In place of calculations or measurements, all entries below give a machine-learned model's estimate of what the named method would yield. Some random noise has been added.

The estimated HSE06 data give the binding energy (positive if they attract) (between neutral defects) for the zirconium–tantalum complex (Zrᵢ–Ta_Ge) in tetragonal GeO₂ as -0.8 eV.
The estimated HSE06 prediction for the association energy for neutral defects (energy released on pairing) of the (Be(W)–Ru(i)) defect complex in 2H-tungsten disulphide is about 3.5 eV.
Our estimated HSE06 estimate of the pairing energy (isolated neutral defects minus neutral pair, positive if bound) for Sr substituting for Mo adjacent to substitutional Ta on the Mo site in ML molybdenum diselenide is 0.8 eV.
Applied to the Ca_Zn–Mn_i complex in ZnO, estimated HSE06 gives the binding energy (positive if they attract) (between neutral defects) as 1.1 eV.
